| Formula | Symmetry | Theory | Bare intraband plasma frequency ħω_p [eV] |
|---|---|---|---|
| Fe$_{2}$Co$_{3}$Sn | No. 164 | ML-r²SCAN | 5.48 |
| Er$_{2}$Nb$_{2}$IrPt$_{13}$ | No. 123 | ML-r²SCAN | 2.88 |
| LaSr$_{2}$ | No. 141 | ML-r²SCAN | 1.79 |
| Ti$_{2}$N$_{2}$F | No. 139 | ML-r2SCAN+rVV10 | 4.40 |
| Ba$_{2}$Ca$_{3}$Pd$_{4}$ | No. 64 | ML-r²SCAN | 2.11 |
| Y2Ag4Zn3Al | P-4m2 | ML-r²SCAN | 5.59 |
| NaLa$_{12}$Bi$_{6}$As$_{9}$ | No. 69 | ML-r2SCAN+rVV10 | 1.80 |
| YPd$_{2}$B | No. 180 | ML-r²SCAN | 1.66 |
| OsRh$_{2}$In$_{3}$ | No. 123 | ML-r²SCAN | 4.51 |
| La2HfSb3 | I4/mmm | ML-r2SCAN+rVV10 | 3.40 |
| La$_{2}$YAg$_{2}$ | No. 127 | ML-r²SCAN | 2.64 |
| LaZrB$_{12}$ | No. 225 | ML-r²SCAN | 5.57 |
| Pt$_{6}$Cu$_{5}$Sb | No. 12 | ML-r²SCAN | 5.71 |
| WMn4Sn4 | C2/m | ML-r²SCAN | 2.87 |
| Ti$_{44}$Al$_{7}$Fe$_{3}$Sn$_{7}$Ge | No. 83 | ML-r²SCAN | 1.88 |
| Pd$_{2}$Cu$_{3}$ | No. 123 | ML-r²SCAN | 5.99 |